formula & symmetry & system & theory & remark & result \\
\hline
Ca$_{2}$Mg$_{2}$GeSi & P4mm & Dy$_\text{Ca}$ defect, at the chemical potential limit most favorable to the defect & ML-r2SCAN with HSE06 band edges & further charges may be stable & midgap formation energy 0.30 eV \\
NaDyS$_{2}$ & R$\bar{3}$m & Na$_\text{Dy}$ defect, at the chemical potential limit most favorable to the defect & ML-r2SCAN+rVV10 with HSE06 band edges & further charges may be stable & midgap formation energy 0.13 eV \\
ZnAl2S4 & Fd-3m & interstitial H, in the growth that favours it most & ML-r2SCAN with HSE06 band edges & further charges may be stable & midgap formation energy 1.93 eV \\
Co$_{2}$Ge$_{3}$S$_{3}$ & R$\bar{3}$ & H$_\text{i}$ defect, at the chemical potential limit most favorable to the defect & ML-r2SCAN with HSE06 band edges & further charges may be stable & midgap formation energy 1.48 eV \\
Ba$_{2}$Zr$_{7}$O$_{16}$ & R$\bar{3}$ & Pm$_\text{Ba}$ defect, at the chemical potential limit most favorable to the defect & ML-r2SCAN with HSE06 band edges & further charges may be stable & midgap formation energy -1.82 eV \\
CdZn$_{3}$Se$_{4}$ & P$\bar{4}$3m & Ne$_\text{i}$ defect & an ML model of the study of a defect (r2SCAN, against HSE06's band edges) & further charges may be stable & E$_{f}$(defect) at E$_{F}$ = (E$_{V}$ + E$_{C}$)/2 for the most favorable chemical potentials 1.32 eV \\
Zn$_{2}$SiO$_{4}$ phase IV & - & Cr$_\text{Si}$ defect & an ML model of the study of a defect (r2SCAN, against HSE06's band edges, with one trapped carrier's self-interaction removed) & further charges may be stable & E$_{f}$(defect) at E$_{F}$ = (E$_{V}$ + E$_{C}$)/2 for the most favorable chemical potentials 0.94 eV \\
Sb2OSe2 & P-1 & C on Sb's site, in the growth that favours it most & ML-r2SCAN+rVV10 with HSE06 band edges & further charges may be stable & midgap formation energy 3.05 eV \\
Cd$_{4}$BeSe$_{5}$ & I$\bar{4}$ & N$_\text{Se}$ defect, at the chemical potential limit most favorable to the defect & ML-r2SCAN+rVV10 with HSE06 band edges & further charges may be stable & midgap formation energy 2.90 eV \\
Pm$_{2}$BeZnSi$_{2}$O$_{9}$ & P1 & Ni$_\text{Be}$ defect, at the chemical potential limit most favorable to the defect & ML-r2SCAN+rVV10 with HSE06 band edges & further charges may be stable & midgap formation energy 0.59 eV \\
Sr$_{6}$CaZr(BO$_{3}$)$_{6}$ & R$\bar{3}$ & Li$_\text{Ca}$ defect, at the chemical potential limit most favorable to the defect & ML-r2SCAN with HSE06 band edges & further charges may be stable & midgap formation energy 0.24 eV \\
Y$_{2}$Si$_{2}$O$_{7}$ & C2/m & In$_\text{Y}$ defect, at the chemical potential limit most favorable to the defect & ML-r2SCAN with HSE06 band edges & further charges may be stable & midgap formation energy 0.20 eV \\